Machine-learning estimates, not calculations

Formula; Method; Remark; Work of separation [J/m²]
Pm-3m PdCu3(110) on Fm-3m Au(110); ML-r²SCAN+rVV10; -; 2.91
tetragonal Nb21S8(110) on fcc Ag(110); ML-r²SCAN+rVV10; -; 2.91
Fd-3m NdPt2(110) on F-43m BN(110); ML-r²SCAN+rVV10; this method failed a lab check: work of separation; 1.54
cubic TiN(100) on hexagonal SrCuAs(10-10); ML-r²SCAN+rVV10; this method failed a lab check: work of separation; 1.1
hexagonal Zr(0001) on bcc Ta(111); ML-r²SCAN+rVV10; -; 4.28
WSi2(001)–Ni(001) interface; ML-r²SCAN+rVV10; this method has passed no lab check, and failed one on pairs that react; 4.93
rutile-type GeO2(110)–NiAl(110) interface; ML-r²SCAN+rVV10; this method failed a lab check: a work of adhesion's change between two substrates; 1.43
TiB(210)–Ba(110) interface; ML-r²SCAN+rVV10; this method has passed no lab check, and failed one on pairs that react; 1.76
Cmcm ZrSi2(021) on Fm-3m Al(111); ML-r²SCAN+rVV10; -; 2.04
Pnnm CrB4(100) on Pnma AlO2H(100); ML-r²SCAN+rVV10; this method failed a lab check: work of separation; 1.12
trirutile MgSb2O6(001) on cubic CaO(100); ML-r²SCAN+rVV10; -; 1.79
delafossite PtCoO2(01-12) on L21 Co2FeAl(110); ML-r²SCAN+rVV10; -; 3
cubic YMg(110) on hexagonal CrSi2(10-10); ML-r²SCAN+rVV10; this method failed a lab check: work of separation; 2.98
α-Ga(001) on cubic RuAl(100); ML-r²SCAN+rVV10; -; 5.27
orthorhombic CaAg(010) on tetragonal NbP(103); ML-r²SCAN+rVV10; -; 1.72
monoclinic Ta2O5(111) on tetragonal Zr3GeO8(001); ML-r²SCAN+rVV10; -; 1.51